{"compound": "Ba₃GaN", "space_group": "Pm-3m, cubic", "method": "ML-DFT (r2SCAN)", "electron-phonon resistivity at 300 K [μΩ cm]": 123}
{"compound": "Cr₂CoRh₉", "space_group": "P4/mmm, tetragonal", "method": "ML-DFT-PBEsol", "electron-phonon resistivity at 300 K [μΩ cm]": 14.6}
{"compound": "KLa₂Te₃", "space_group": "P-3m1, trigonal", "method": "ML-DFT-PBEsol", "electron-phonon resistivity at 300 K [μΩ cm]": 82}
{"compound": "Zr6Si2Pd16Pt3", "space_group": "I4/mmm", "method": "ML-DFT (r2SCAN)", "electron-phonon resistivity at 300 K [μΩ cm]": 26.4}